Estimated by a model fitted to DFT

With ML-r2SCAN, we obtain for Br on interstitial sites, q = -1 in Cu2O (cuprite) a migration barrier of 0.53 eV.
With ML-estimated r2SCAN, we obtain for vacancy-assisted P on O sites (with V_O) with charge +1 in HfSiO4 in I41/amd (zircon-type) a kinetic barrier to long-range diffusion of 2.53 eV.
Calculations on mobile interstitial Ge with charge +2 in fluorite CaF2 with ML-r2SCAN yield a diffusion barrier of 1.77 eV.
Calculations on P interstitial in the +1 charge state in germanium with surrogate HSE06 yield an energy barrier for diffusion (excluding formation) of 0.6 eV.
Calculations on S on the As site paired with a As vacancy, q = -1 in zinc-blende GaAs with ML-predicted r2SCAN yield an activation energy for migration of 2.49 eV.
Calculations on interstitial Be diffusion in GeO2 in P42/mnm (rutile, charge +2) with ML-estimated r2SCAN yield a hopping barrier for long-range diffusion of 0.66 eV.
Calculations on Br_int^+1 in SiO2 (α-quartz) with ML-r2SCAN yield a migration barrier of 0.42 eV.
With estimated HSE06, we obtain for interstitial vanadium diffusion in zircon-type ZrSiO4 (charge state +1) a migration barrier of 0.64 eV.
With estimated r2SCAN, we obtain for Cr on the Si site paired with a Si vacancy, q = +3 in 3C-SiC a hopping barrier for long-range diffusion of 6.06 eV.
Calculations on the Si interstitial, q = +2 in LiTaO3 in R3c (rhombohedral) with surrogate HSE06 yield a long-range migration barrier of 1.64 eV.
Calculations on W_Y with a neighbouring V_Y with charge -2 in Y2O3 (bixbyite) with estimated HSE06 yield a hopping barrier for long-range diffusion of 3.23 eV.
With ML-predicted r2SCAN, we obtain for F substituting Ti and migrating via a Ti vacancy in TiC in Fm-3m (rock-salt) a diffusion barrier of 4.78 eV.